{"compound": "RuMg4Hf3O12", "space_group": "Pca21", "method": "ML-DFT (r2SCAN)", "electronic contribution to the dielectric constant from r2SCAN": 4.61}